{"compound": "Cs2CaZnP2O8", "space_group": "P3m1", "method": "ML-r2SCAN shifted to the HSE06 gap", "Δn at 589 nm": 0.009}
{"compound": "YRb3F6", "space_group": "I4/mmm, no. 139", "method": "ML-r2SCAN shifted to the HSE06 gap", "Δn at 589 nm": 0.003}
{"compound": "H22C22BrN2O2", "space_group": "P-1, no. 2", "method": "ML-r2SCAN+rVV10 shifted to the HSE06 gap", "Δn at 589 nm": 0.9}
{"compound": "NbTe3Br", "space_group": "C2/c", "method": "ML-r2SCAN+rVV10 shifted to the HSE06 gap", "Δn at 589 nm": 0.9}
{"compound": "GaKC4O8", "space_group": "Cmcm, no. 63", "method": "ML-r2SCAN shifted to the HSE06 gap", "Δn at 589 nm": 0.21}
{"compound": "CaNaN", "space_group": "P-62m, no. 189", "method": "ML-r2SCAN+rVV10 shifted to the HSE06 gap", "Δn at 589 nm": 0.11}
{"compound": "Li6UTe6", "space_group": "R-3m", "method": "ML-r2SCAN shifted to the HSE06 gap", "Δn at 589 nm": 0.3}
{"compound": "La3O7P", "space_group": "C2/m, no. 12", "method": "ML-r2SCAN shifted to the HSE06 gap", "Δn at 589 nm": 0.04}
{"compound": "Mn3Sr5O12Cl", "space_group": "P63/m, no. 176", "method": "ML-r2SCAN+U shifted to the HSE06 gap", "Δn at 589 nm": 0.007}
{"compound": "CsCa2BO3F2", "space_group": "R32, no. 155", "method": "ML-r2SCAN shifted to the HSE06 gap", "Δn at 589 nm": 0.03}
{"compound": "Zn2HgAs2", "space_group": "Pnma, no. 62", "method": "an ML model of an independent-particle absorption spectrum (r2SCAN+rVV10, shifted to HSE06's gap)", "Δn at 589 nm": 0.7}
{"compound": "NbS8As2", "space_group": "Cmce, no. 64", "method": "ML-r2SCAN+rVV10 shifted to the HSE06 gap", "Δn at 589 nm": 0.3}